Estimates for ideal, clean interfaces

Q: What does surrogate r2SCAN+rVV10 give for body-centered cubic Nb (111) on tetragonal BaSe$_3$ (100) (remark: this method failed a lab check: work of separation)?
A: The work of separation is 3.79 J/m2.

Q: What does surrogate r2SCAN+rVV10 give for Im-3m Li(111) on P63/mmc Dy(0001)?
A: The work of separation is 1.39 J/m2.

Task: estimate the surrogate r2SCAN+rVV10 result for delafossite PtCoO$_2$ (0001) on tetragonal Ta$_2$Si (211).
Answer: work of separation 6.78 J/m2

Q: What does surrogate r2SCAN+rVV10 give for R-3m PdCoO2(0001) on Ibam V6Si5(010)?
A: The work of separation is 5.44 J/m2.